# Learned estimates of DFT results for materials that may not exist

1. amorphous Si89Ca11 oxide: an ML model of a learned potential density 2.31 g/cm³
2. Se66Sb14Ge12Te8 glass: an ML model of a learned potential density 4.61 g/cm³